Surrogate-model predictions

{"formula": "MgTiO3(0001)–Ti(0001) interface", "xc": "ML-predicted r2SCAN+rVV10", "remark": "this method failed a lab check: a work of adhesion's change between two substrates", "W_sep [J m⁻²]": 2.53}
{"formula": "I4/mmm SnF4(001) with a Fm-3m YSe(100) overlayer", "xc": "ML-predicted r2SCAN+rVV10", "remark": "this method failed a lab check: work of separation", "W_sep [J m⁻²]": 4.44}
{"formula": "P4/mmm TaRu(111) with a R-3m Bi(01-12) overlayer", "xc": "ML-predicted r2SCAN+rVV10", "W_sep [J m⁻²]": 2.64}
{"formula": "P4/nmm NdOBr(001) with a Pm-3m ZrRu(100) overlayer", "xc": "ML-predicted r2SCAN+rVV10", "remark": "this method failed a lab check: work of separation", "W_sep [J m⁻²]": 0.78}
{"formula": "Pm-3m BaMoO3(110) on Fm-3m Pt(100)", "xc": "ML-predicted r2SCAN+rVV10", "W_sep [J m⁻²]": 2.02}
{"formula": "R-3m Bi2Te3(0001) with a Fd-3m LuRh2(100) overlayer", "xc": "ML-predicted r2SCAN+rVV10", "remark": "this method failed a lab check: work of separation", "W_sep [J m⁻²]": 2.03}
{"formula": "Fd-3m ZnAl2S4(110) with a Cmc21 Sr2Nb2O7(010) overlayer", "xc": "ML-predicted r2SCAN+rVV10", "W_sep [J m⁻²]": 0.7}
{"formula": "P6/mmm LaZn5(11-21) with a Cmcm TaB(010) overlayer", "xc": "ML-predicted r2SCAN+rVV10", "W_sep [J m⁻²]": 3.54}
{"formula": "P-6m2 NbN(10-11) with a Fm-3m Pt(110) overlayer", "xc": "ML-predicted r2SCAN+rVV10", "W_sep [J m⁻²]": 4.82}
{"formula": "F-43m LiAlSi(100) with a Cmcm ZrSi(010) overlayer", "xc": "ML-predicted r2SCAN+rVV10", "remark": "this method failed a lab check: work of separation", "W_sep [J m⁻²]": 2.24}
{"formula": "Pnma Co2Si(100) on C2/m Hf2Te(100)", "xc": "ML-predicted r2SCAN+rVV10", "W_sep [J m⁻²]": 3.26}
{"formula": "P4/nmm LaSF(001) with a Pm-3m KMnF3(100) overlayer", "xc": "ML-predicted r2SCAN+rVV10", "W_sep [J m⁻²]": 0.92}
{"formula": "P21/c La2Si2O7(011) on Fddd BaAu2P4(001)", "xc": "ML-predicted r2SCAN+rVV10", "W_sep [J m⁻²]": 0.51}
{"formula": "Pm-3m YAg(110) on F-43m SiC(110)", "xc": "ML-predicted r2SCAN+rVV10", "remark": "this method failed a lab check: work of separation", "W_sep [J m⁻²]": 2.82}
{"formula": "Immm Li2PdO2(001) with a Pnma IrSi(010) overlayer", "xc": "ML-predicted r2SCAN+rVV10", "remark": "this method failed a lab check: work of separation", "W_sep [J m⁻²]": 0.97}
{"formula": "I4/mmm La2BiO2(101) with a Pmmn TaNi3(001) overlayer", "xc": "ML-predicted r2SCAN+rVV10", "W_sep [J m⁻²]": 2.02}
{"formula": "P63/mmc Al5C3N(0001) with a F-43m ZnTe(111)A overlayer", "xc": "ML-predicted r2SCAN+rVV10", "W_sep [J m⁻²]": 0.41}
{"formula": "Im-3m Ta(111) with a Pm-3n Nb3Ge(111) overlayer", "xc": "ML-predicted r2SCAN+rVV10", "W_sep [J m⁻²]": 4.4}
{"formula": "Fd-3m HfW2(111) with a Fm-3m Au(111) overlayer", "xc": "ML-predicted r2SCAN+rVV10", "W_sep [J m⁻²]": 4.36}
{"formula": "Si-ended W5Si3(110)–Sc(0001) interface", "xc": "ML-predicted r2SCAN+rVV10", "remark": "this method has passed no lab check, and failed one on pairs that react", "W_sep [J m⁻²]": 3.55}
{"formula": "Pm-3m TmMg(100) with a Pnma TiSi(110) overlayer", "xc": "ML-predicted r2SCAN+rVV10", "W_sep [J m⁻²]": 2.86}
{"formula": "Pbam Bi2Al4O9(010) with a Pnma CaZrO3(001) overlayer", "xc": "ML-predicted r2SCAN+rVV10", "W_sep [J m⁻²]": 0.49}
{"formula": "F-43m BP(110) with a Fm-3m CsF(100) overlayer", "xc": "ML-predicted r2SCAN+rVV10", "W_sep [J m⁻²]": 0.33}
{"formula": "Pm-3m TbMg(100) on Fm-3m VN(100)", "xc": "ML-predicted r2SCAN+rVV10", "W_sep [J m⁻²]": 2.69}